Surrogate-model predictions

| crystal | symmetry | case | theory | result |
|---|---|---|---|---|
| SiGe, ordered as zinc blende (the real alloy is random) | - | K at an interstitial site and substitutional P on the Ge site side by side | estimated HSE06 | equilibrium binding energy at the conduction band's bottom 0.27 eV |
| ZB GaAs | - | C on Ga's site next to La on Ga's site | surrogate HSE06 | pair binding energy (C_Ga(+1) + La_Ga(0) → C_Ga–La_Ga(+1)) 0.53 eV |
| α-Al2O3 | - | interstitial Co next to interstitial F | surrogate HSE06 | energy lowering upon pairing, Co_i(-1) + F_i(-1) → Co_i–F_i(-2) 0.15 eV |
| hexagonal La2O3 | - | interstitial Be atom as a nearest neighbour of Ag on the La sublattice | ML-HSE06 | binding energy of the complex formed via Ag_La(-1) + Be_i(+2) → Ag_La–Be_i(+1) 1.03 eV |
| 4H-SiC | P63mc | silicon interstitial beside an extra, interstitial manganese atom | surrogate HSE06 | binding energy with the Fermi level at the valence band's top -1.22 eV |
| monoclinic HfO2 | - | Fe on the Hf sublattice and substitutional Nb on the Hf site side by side | ML-HSE06 | complex binding energy for total charge -1 0.68 eV |
| w-AlN | - | As at a site normally held by N and one Ti atom in place of a host Al atom side by side | estimated HSE06 | reaction energy gain for As_N(0) + Ti_Al(0) → As_N–Ti_Al(0) 0.49 eV |
| zircon, ZrSiO4 | - | nearest-neighbour pair of Mg substituting for Si and one Ga atom in place of a host Zr atom | surrogate HSE06 | charge-conserving binding energy for Ga_Zr(+1) + Mg_Si(+1) → Ga_Zr–Mg_Si(+2) 1.09 eV |
| rock-salt MgO | - | nearest-neighbor pair of an extra, interstitial H atom and a Br atom occupying an O site | ML-predicted HSE06 | binding energy when E_F lies at the conduction band's bottom 0.62 eV |
| β-Si3N4 | P63/m | nearest-neighbor pair of a vacancy on the N site and a Sn atom occupying a Si site | ML-HSE06 | association energy for Sn_Si(-2) + v_N(-1) → Sn_Si–v_N(-3) 1.64 eV |
| Hf0.5Zr0.5O2 in hafnia's polar orthorhombic form, with Hf and Zr in alternate (001) planes | - | W-on-Zr substitution adjacent to substitutional Re on the Zr site | ML-predicted HSE06 | pair binding energy (Re_Zr(-1) + W_Zr(0) → Re_Zr–W_Zr(-1)) 0.31 eV |
| C | Fd-3m | single N interstitial paired with one P atom in place of a host C atom at nearest-neighbour distance | ML-estimated HSE06 | pair binding energy at total charge +1 0.04 eV |
| quartz-type GeO2 | - | Fe on Ge's site next to interstitial Cu | ML-predicted HSE06 | Fermi-level-dependent binding energy at the host's own trapped hole's level -0.67 eV |
| wurtzite GaN | P63mc | vacancy of Ga next to interstitial Ni | ML-estimated HSE06 | binding energy with the Fermi level at mid-gap 3.85 eV |
| HfSiO4 | I41/amd | Ti_Hf substitution paired with Zn replacing a Si atom | ML-predicted HSE06 | binding energy (positive if they attract) (Fermi level at mid-gap) 0.45 eV |
| Cu2O | Pn-3m | La_Cu substitutional defect and a single Sn atom replacing Cu side by side | surrogate HSE06 | fixed-charge binding energy for La_Cu(0) + Sn_Cu(0) → La_Cu–Sn_Cu(0) 0.58 eV |
| monoclinic Ga2O3 | - | nearest-neighbor pair of rhenium replacing a gallium atom and germanium substituting for gallium | ML-estimated HSE06 | defect-pair binding energy for Ge_Ga(+1) + Re_Ga(0) → Ge_Ga–Re_Ga(+1) 0 eV |
| zinc-blende AlAs | - | nearest-neighbor pair of a vacant As site and a Lu_Al substitution | ML-HSE06 | binding energy for all-neutral constituents 1.07 eV |
| CuAu-I ordered InGaAs2 | P-4m2 | Be_In-La_In complex, an ordered alloy | estimated HSE06 | neutral binding energy 0.17 eV |
| alpha-quartz SiO2 | P3221 | Hf at a site normally held by Si immediately neighbouring an extra Fe atom between lattice sites | ML-predicted HSE06 | fixed-charge binding energy (q = -1) 0.86 eV |
| diamond cubic Si | Fd-3m | Se_Si substitutional defect in the first coordination shell of Ga substituting for Si | ML-HSE06 | charge-neutral pair binding energy 1.89 eV |
| crystalline InGaZnO4, with Ga and Zn ordered in rows | - | Sc_In-V_In pair | ML-estimated HSE06 | binding energy in the neutral charge state 0.13 eV |
| c-In2O3 | - | F at a site normally held by O next to Fe occupying one In site | estimated HSE06 | binding energy associated with F_O(+1) + Fe_In(-1) → F_O–Fe_In(0) 0.64 eV |
| cubic Y2O3 | - | I substituting for O next to Zn at an Y site | surrogate HSE06 | charge-neutral pair binding energy 5.66 eV |